Properties predicted by machine learning for real and hypothetical materials.

ML-r²SCAN predicts that Sr3Mg4Ga2 in C2/m has a formation energy of -0.20 eV per atom.